ML estimates for real and hypothetical materials (not first-principles results)

interface of AlxGa1−xSb (x = 0.4375) with In0.5Ga0.5As0.25Sb0.75, coherently strained to (001)-oriented InP / ML-HSE06 + SOC (remark: this method failed a lab check) / electron barrier from the first layer into the second -0.45 eV
interface of In0.8125Ga0.1875As0.8125Sb0.1875 with GaAs1−xSbx (x = 0.6875), coherently strained to (001)-oriented InAs / ML-HSE06 + SOC (remark: this method failed a lab check) / electron barrier from the first layer into the second 0.50 eV
interface of Al0.875Ga0.125As0.0625Sb0.9375 with In0.75Ga0.25As0.8125P0.1875, coherently strained to (001)-oriented GaSb / ML-HSE06 + SOC (remark: this method failed a lab check) / electron barrier from the first layer into the second -1.29 eV
interface of InAs with MgS1−xSex (x = 0.8125), coherently strained to (110)-oriented InP / ML-HSE06 + SOC (remark: this method failed a lab check) / electron barrier from the first layer into the second 1.12 eV
interface of Hg0.25Zn0.75S0.6875Se0.1875Te0.125 with Ge, coherently strained to (110)-oriented Si0.25Ge0.75 / ML-HSE06 + SOC (remark: this method failed a lab check) / electron barrier from the first layer into the second 0.28 eV
interface of GaAs1−xSbx (x = 0.9375) with AlxGa1−xSb (x = 0.375), coherently strained to (001)-oriented GaSb / ML-HSE06 + SOC (remark: this method failed a lab check) / electron barrier from the first layer into the second 0.41 eV
interface of Ge1−xSnx (x = 0.125) with Si1−xGex (x = 0.1875), coherently strained to (001)-oriented Si0.75Ge0.25 / ML-HSE06 + SOC (remark: this method failed a lab check) / electron barrier from the first layer into the second -0.27 eV
interface of Zn0.8125Mg0.1875Se0.5625Te0.4375 with InxAl1−xAs (x = 0.1875), coherently strained to (110)-oriented InP / ML-HSE06 + SOC (remark: this method failed a lab check) / electron barrier from the first layer into the second 0.07 eV
interface of MgSe1−xTex (x = 0.25) with In0.25Al0.75As0.4375P0.5625, coherently strained to (110)-oriented GaAs0.5P0.5 / ML-HSE06 + SOC (remark: this method failed a lab check) / electron barrier from the first layer into the second 0.03 eV
In0.125Al0.875N/InSb on Al0.1875Ga0.8125N(0001) / ML-HSE06 + SOC (remark: this method failed a lab check) / electron barrier from the first layer into the second -1.13 eV
Si0.5Ge0.5/Si0.875Ge0.125 on Si0.4375Ge0.5625(001) / ML-HSE06 + SOC (remark: this method failed a lab check) / electron barrier from the first layer into the second -0.36 eV
CdSe0.1875Te0.8125/Zn0.125Cd0.875Se0.25Te0.75 on ZnS(001) / ML-HSE06 + SOC (remark: this method failed a lab check) / electron barrier from the first layer into the second 0.08 eV
In0.5Ga0.5As0.5P0.5/GaAs0.8125P0.1875 on GaAs(001) / ML-HSE06 + SOC (remark: this method failed a lab check) / electron barrier from the first layer into the second 0.20 eV
interface of In0.4375Al0.5625As0.8125Sb0.1875 with InxAl1−xAs (x = 0.3125), coherently strained to (001)-oriented GaAs / ML-HSE06 + SOC (remark: this method failed a lab check) / electron barrier from the first layer into the second 0.09 eV
In0.6875Al0.3125As/In0.0625Al0.625Ga0.3125As0.6875Sb0.3125 on GaAs0.25Sb0.75(001) / ML-HSE06 + SOC (remark: this method failed a lab check) / electron barrier from the first layer into the second 0.60 eV
GaAs0.25Sb0.75/AlAs0.4375Sb0.5625 on InP(001) / ML-HSE06 + SOC (remark: this method failed a lab check) / electron barrier from the first layer into the second 0.21 eV
interface of InxGa1−xAs (x = 0.9375) with In0.9375Al0.0625As0.75P0.25, coherently strained to (110)-oriented InAs / ML-HSE06 + SOC (remark: this method failed a lab check) / electron barrier from the first layer into the second 0.16 eV
interface of InxAl1−xAs (x = 0.125) with Hg0.375Mg0.625S0.8125Te0.1875, coherently strained to (001)-oriented InP / ML-HSE06 + SOC (remark: this method failed a lab check) / electron barrier from the first layer into the second -0.67 eV
interface of Si1−xGex (x = 0.96875) with AlxGa1−xAs (x = 0.5625), coherently strained to (001)-oriented GaAs / ML-HSE06 + SOC (remark: this method failed a lab check) / electron barrier from the first layer into the second 0.25 eV
interface of Al0.6875Ga0.3125As0.1875P0.8125 with AlxGa1−xP (x = 0.1875), coherently strained to (110)-oriented GaAs / ML-HSE06 + SOC (remark: this method failed a lab check) / electron barrier from the first layer into the second 0.09 eV
interface of HgxCd1−xTe (x = 0.25) with CdTe, coherently strained to (110)-oriented CdTe / ML-HSE06 + SOC (remark: this method failed a lab check) / electron barrier from the first layer into the second 0.33 eV
interface of Al0.3125Ga0.6875As0.25P0.75 with Al0.125Ga0.875As0.875P0.125, coherently strained to (001)-oriented GaAs / ML-HSE06 + SOC (remark: this method failed a lab check) / electron barrier from the first layer into the second 0.08 eV
interface of AlAs1−xPx (x = 0.3125) with HgxMg1−xS (x = 0.125), coherently strained to (001)-oriented Ge / ML-HSE06 + SOC (remark: this method failed a lab check) / electron barrier from the first layer into the second -0.11 eV
interface of ZnSe with In0.4375Al0.5625As0.375P0.625, coherently strained to (110)-oriented AlP / ML-HSE06 + SOC (remark: this method failed a lab check) / electron barrier from the first layer into the second -0.34 eV
interface of AlxGa1−xSb (x = 0.8125) with MgSe, coherently strained to (001)-oriented In0.6875Ga0.3125As / ML-HSE06 + SOC (remark: this method failed a lab check) / electron barrier from the first layer into the second -0.19 eV
interface of Ge with InxGa1−xP (x = 0.375), coherently strained to (001)-oriented GaAs / ML-HSE06 + SOC (remark: this method failed a lab check) / electron barrier from the first layer into the second 0.25 eV
interface of InAs1−xPx (x = 0.75) with In0.4375Al0.3125Ga0.25As, coherently strained to (001)-oriented Zn0.375Cd0.625Se / ML-HSE06 + SOC (remark: this method failed a lab check) / electron barrier from the first layer into the second 0.13 eV
interface of AlAs1−xPx (x = 0.25) with In0.125Al0.625Ga0.25As0.375P0.625, coherently strained to (001)-oriented GaAs / ML-HSE06 + SOC (remark: this method failed a lab check) / electron barrier from the first layer into the second 0.07 eV
interface of CdTe with Hg0.375Mg0.625S0.4375Te0.5625, coherently strained to (001)-oriented ZnTe / ML-HSE06 + SOC (remark: this method failed a lab check) / electron barrier from the first layer into the second -0.33 eV
interface of ZnxCd1−xSe (x = 0.5) with InxAl1−xAs (x = 0.0625), coherently strained to (001)-oriented Zn0.75Cd0.25Se / ML-HSE06 + SOC (remark: this method failed a lab check) / electron barrier from the first layer into the second 0.62 eV
In0.875Al0.125As0.0625P0.9375/In0.9375Ga0.0625P on GaAs(001) / ML-HSE06 + SOC (remark: this method failed a lab check) / electron barrier from the first layer into the second -0.14 eV
Zn0.375Cd0.625Se/Zn0.4375Cd0.3125Mg0.25Se0.625Te0.375 on InP(001) / ML-HSE06 + SOC (remark: this method failed a lab check) / electron barrier from the first layer into the second 0.52 eV